Within ML-r²SCAN, a dilute Al solute in Zr (space group P63/mmc) is found to have an enthalpy of solution from the pure element of -0.83 eV. Within ML-r²SCAN, the GaN (10-10)/Pt2Si interface is found to have a γ_int of 1.25 J m-2. the Ta2Se/single-layer HfSe2 contact was studied in ML-r2SCAN+rVV10, where its rigid work of separation equals 0.38 J m-2. Within ML-r²SCAN, K2CeSi3O9 (space group P63/m) is found to have a me* of 48 m_0. BaHg3O2F4 (space group Cm) was studied in ML-r2SCAN+rVV10, where its estimated bandgap equals 1.48 eV. Within ML-HSE, GdCl4 (space group C2/m) is found to have an estimated bandgap of 4.43 eV. Within ML-r²SCAN, a neutral Al-site vacancy in Pt2Al (space group Pnma) (at the Al-rich extreme) is found to have an E_f of 3.07 eV.